Cu3BeO6H6Cl2 [P-3m1, no. 164] was studied in ML-r2SCAN+rVV10, where its bulk modulus B equals 45 GPa.
Within ML-r2SCAN with HSE06 band edges, the Li_{Cd} defect in SnCdGa2Se2As2 [C2, no. 5] (remark: further charges may be stable) is found to have a (0/1-) defect level below the bottom of the conduction band of 0.81 eV.
Sc3MgNi4 [I4/mmm] was studied in ML-DFT (r2SCAN), where its lowest bulk plasmon energy equals 13.3 eV.
Ga7BiN8 [Cm, no. 8] was studied in ML-DFT (r2SCAN), where its phonon free energy at 100 K equals 69.5 meV per atom.